Estimated by a model fitted to DFT

With estimated r2SCAN+rVV10, we obtain for B2 YbIn (111) grown on cubic Laves phase YRh₂ (111) a work of separation of 3.1 J/m². With estimated r2SCAN+rVV10, we obtain for WC-type ZrTe (101̄1) grown on tetragonal CsAgO (101) (remark: this method failed a lab check: work of separation) a work of separation of 1.26 J/m².